Values estimated by a neural network for known or invented materials (not simulated directly):

[ML-r2SCAN meta-GGA] AlGaSb2(110) covered by tungsten carbide: energy per unit interface area = 2.32 J/m²
[ML-r2SCAN meta-GGA] HfW2 on CdS(10-10): energy per unit interface area = 0.29 J/m²
[ML-r2SCAN meta-GGA] germanium(001) covered by yttrium monosilicide: energy per unit interface area = 0.02 J/m²
[ML-r2SCAN meta-GGA] InGaAs2(001) covered by tungsten carbide: energy per unit interface area = 2.50 J/m²
[ML-r2SCAN meta-GGA] aluminum nitride (0001) covered by scandium antimonide: energy per unit interface area = 1.48 J/m²
[ML-r2SCAN meta-GGA] AlGaN2(000-1) covered by nickel: energy per unit interface area = 2.13 J/m²
[ML-r2SCAN meta-GGA] zinc sulfide (001) covered by zirconium digermanide: energy per unit interface area = -0.24 J/m²
[ML-r2SCAN meta-GGA] PtGa2 on Ga2AsSb(001): energy per unit interface area = 0.75 J/m²
[ML-r2SCAN meta-GGA] CoSi on BeTe(001): energy per unit interface area = 2.08 J/m²
[ML-r2SCAN meta-GGA] SiGe(001) covered by osmium dioxide: energy per unit interface area = -3.18 J/m²
[ML-r2SCAN meta-GGA] gallium phosphide (110) covered by Sr5Ge3: energy per unit interface area = -0.13 J/m²
[ML-r2SCAN meta-GGA] BaSi on InAlAs2(001): energy per unit interface area = -0.64 J/m²
[ML-r2SCAN meta-GGA] aluminum antimonide (110) covered by Zr5Si3: energy per unit interface area = 0.86 J/m²
[ML-r2SCAN meta-GGA] α-Ga2O3(0001) covered by ScIn3: energy per unit interface area = -2.73 J/m²
[ML-r2SCAN meta-GGA] VPt3 on Cd2SeTe(110): energy per unit interface area = 0.95 J/m²
[ML-r2SCAN meta-GGA] CdZnTe2(110) covered by vanadium nitride: energy per unit interface area = 0.91 J/m²
[ML-r2SCAN meta-GGA] silicon(001) covered by Ti2Ga3, with interfacial Ge: energy per unit interface area = 0.91 J/m²
[ML-r2SCAN meta-GGA] aluminum phosphide (001) covered by niobium trialuminide: energy per unit interface area = 1.34 J/m²
[ML-r2SCAN meta-GGA] InGaP2(001) covered by yttrium monosilicide: energy per unit interface area = -0.68 J/m²
[ML-r2SCAN meta-GGA] InGaP2(001) covered by VCoSi: energy per unit interface area = 1.28 J/m²
[ML-r2SCAN meta-GGA] silicon(110) covered by V3Sn, with interfacial Sb: energy per unit interface area = 0.48 J/m²
[ML-r2SCAN meta-GGA] germanium(110) covered by hafnium disilicide: energy per unit interface area = 0.82 J/m²
[ML-r2SCAN meta-GGA] ZrAl3 on AlN(0001): energy per unit interface area = 1.99 J/m²
[ML-r2SCAN meta-GGA] indium phosphide (001) covered by chromium diphosphide: energy per unit interface area = 1.29 J/m²